Properties predicted by machine learning (not simulated directly):

We ran ML-DFT (r2SCAN) on the interface between HfSi2 and InGaP2(001) and found that its interfacial energy per unit area (γ_int) is -0.09 J m-2. When the interface between Au and AlGaSb2(110) is calculated with ML-DFT (r2SCAN), the interfacial energy per unit area (γ_int) is 0.10 J m-2. When the interface between Ni4B3 and O-terminated diamond(001) is calculated with ML-DFT (r2SCAN), the interfacial energy per unit area (γ_int) is -1.10 J m-2. When the interface between CaGe and 6H-SiC(0001) is calculated with ML-DFT (r2SCAN), the interfacial energy per unit area (γ_int) is 1.86 J m-2. We ran ML-DFT (r2SCAN) on the interface between Mo3Ga and AlGaN2(0001) and found that its interfacial energy per unit area (γ_int) is 2.00 J m-2. When the interface between Au2Bi and AlN(000-1) is calculated with ML-DFT (r2SCAN), the interfacial energy per unit area (γ_int) is 1.57 J m-2. When the interface between Ti5Si3 and GaN(000-1) is calculated with ML-DFT (r2SCAN), the interfacial energy per unit area (γ_int) is 0.45 J m-2. When ZrRuSi on Ge(001) is calculated with ML-DFT (r2SCAN), the interfacial energy per unit area (γ_int) is 0.89 J m-2. When the interface between Y2Au and 4H-SiC(0001) is calculated with ML-DFT (r2SCAN), the interfacial energy per unit area (γ_int) is 1.27 J m-2. When the interface between ZrMo2 and AlAs(001) is calculated with ML-DFT (r2SCAN), the interfacial energy per unit area (γ_int) is 0.47 J m-2. We ran ML-DFT (r2SCAN) on the interface between TiB and AlGaAs2(001) and found that its interfacial energy per unit area (γ_int) is 1.21 J m-2. We ran ML-DFT (r2SCAN) on the interface between InP3 and AlN(10-10) and found that its interfacial energy per unit area (γ_int) is 2.10 J m-2. When the interface between Co2Si and BeTe(001) is calculated with ML-DFT (r2SCAN), the interfacial energy per unit area (γ_int) is 1.80 J m-2. We ran ML-DFT (r2SCAN) on the interface between HfNi2Si2 and c-BN(110) and found that its interfacial energy per unit area (γ_int) is 3.39 J m-2. We ran ML-DFT (r2SCAN) on the interface between VGe2 and β-Ga2O3(100) and found that its interfacial energy per unit area (γ_int) is 1.47 J m-2. We ran ML-DFT (r2SCAN) on the interface between VRh and H-terminated diamond(001) and found that its interfacial energy per unit area (γ_int) is 2.42 J m-2. When the interface between TiGa3 and CdZnTe2(001) is calculated with ML-DFT (r2SCAN), the interfacial energy per unit area (γ_int) is 0.92 J m-2. When the interface between IrSn2 and InAlAs2(001) is calculated with ML-DFT (r2SCAN), the interfacial energy per unit area (γ_int) is 0.94 J m-2. When the interface between TiS and H-terminated diamond(111) is calculated with ML-DFT (r2SCAN), the interfacial energy per unit area (γ_int) is 0.05 J m-2. When Yb on H-terminated diamond(001) is calculated with ML-DFT (r2SCAN), the interfacial energy per unit area (γ_int) is 1.05 J m-2. When the interface between Y3Si5 and GaN(0001) is calculated with ML-DFT (r2SCAN), the interfacial energy per unit area (γ_int) is 0.41 J m-2. When Ti2Pd on GaAs(001) is calculated with ML-DFT (r2SCAN), the interfacial energy per unit area (γ_int) is 0.18 J m-2. When the interface between Sc2Pt and GaP(001) is calculated with ML-DFT (r2SCAN), the interfacial energy per unit area (γ_int) is -0.45 J m-2. When HfPd3 on BP(110) is calculated with ML-DFT (r2SCAN), the interfacial energy per unit area (γ_int) is 2.03 J m-2.